# A fitted model's guesses

ML-HSE06 run on CuSbSe2 (P3m1) finished: predicted band gap = 0.98 eV
ML-DD-r2SCANH with spin-orbit coupling run on SrSO4 (P2_1/c) finished: predicted band gap = 10.43 eV
ML-HSE06 run on C11H15ClN2O2 (P2_1/m) finished: predicted band gap = 3.96 eV
ML-HSE06 run on Ti9Al4Cd2Mo5Au2 (P6_3/mmc) finished: predicted band gap = 0.00 eV